# ML estimates for materials that may not exist (not first-principles results)

We ran ML-DFT (r2SCAN) on Ba1 Na2 O12 P4 [I-4, No. 82] and found that its static relative permittivity is 6.7.
When Mg2 O3 Sr1 [Immm, No. 71] is calculated with ML-r2SCAN and r2SCAN+rVV10, the static relative permittivity is 13.5.
We ran ML-DFT (r2SCAN) on Cs2Be3Se4 [Ibam] and found that its static relative permittivity is 7.9.
When Cd1 Cu1 O7 P2 [P21/c, No. 14] is calculated with ML-r2SCAN and HSE06, the static relative permittivity is 7.5.
When scheelite-type sodium perrhenate is calculated with ML-DFT (r2SCAN), the static relative permittivity is 6.8.
We ran ML-r2SCAN+U and HSE06 on Li5CoCl8 [Cmmm] and found that its static relative permittivity is 8.2.
When Ag2 F2 O1 Se1 Sr2 [P4mm, No. 99] is calculated with ML-DFT (r2SCAN), the static relative permittivity is 15.4.
When O5 Sr4 Zn1 [C2/m, No. 12] is calculated with ML-r2SCAN and HSE06, the static relative permittivity is 27.5.